Estimates from a network trained on simulations.

1. Y3AgNi2PdZn2 in Pmmm: ML-DFT (r2SCAN) Drude plasma frequency 4.13 eV
2. Cmc21 BaZnF4(010) on Fm-3m PbS(100): ML-r2SCAN+rVV10 with HSE06 band edges VBO (BaZnF4 − PbS) -4.81 eV
3. Cs4Au2BiAs in Amm2: ML-r2SCAN+rVV10 bulk modulus B 17.5 GPa
4. Zr6As5 in C2/m: ML-DFT (r2SCAN) bulk modulus B 118 GPa
5. (001) B2 N2 O1 Pd2 Sr3 surface in I4/mmm, No. 139: ML-DFT (r2SCAN) workfunction 1.61 eV
6. Ba2VMoO6 in Fm-3m: ML-r2SCAN+U (remark: without LO-TO splitting) maximum zone-center phonon frequency (no LO-TO splitting) 703 1/cm
7. germanium-tellurium-sulfur glass (22 at.% Ge, 22 at.% Te and 56 at.% S): ML-hybrid DFT (HSE06) (remark: a learned potential made the glass) predicted energy gap excluding band tails 2.26 eV
8. a-B-H (42 at.% H, balance B, density 1.629 g/cm³): ML-r2SCAN+rVV10 (remark: a learned potential made the glass) energy of formation 0.04 eV per atom
9. Co2 Ge3 S3 in R-3, No. 148, fluorine incorporated on the sulfur sublattice (F_S): ML-r2SCAN with HSE06 band edges (remark: further charges may be stable) (1+/0) CTL above the VBM 0.88 eV
10. F4 Fe20 O21 Se7 in P21/m, No. 11: ML-r2SCAN+U m_h 3.3 m_e
11. Pm-3m YMg(100) on Pm-3m BaSnO3(100), fit 2: ML-r2SCAN+rVV10 with HSE06 band edges (remark: this method failed a lab check) electron Schottky barrier -0.98 eV
12. Al3 Au8 Lu8 Pd1 in P4/mbm, No. 127: ML-DFT (r2SCAN) ρ(300 K) 48 μΩ·cm
13. Li2GaAlO4 in Pmn21: ML-DFT (PBEsol) ε_∞ 3.09
14. Fm-3m MgSe(100) on Fm-3m Cu(110), fit 2: ML-r2SCAN+rVV10 (remark: this method failed a lab check) W_sep 1.25 J/m2
15. PdSi(111)/Sb(0001) interface: ML-r2SCAN+rVV10 (remark: this method failed a lab check) W_sep 1.00 J/m2
16. NiSi2(110)/monolayer α-In2Se3 (octahedral In down) junction: ML-r2SCAN+rVV10 with HSE06 band edges (remark: this method failed a lab check) electron Schottky barrier -0.37 eV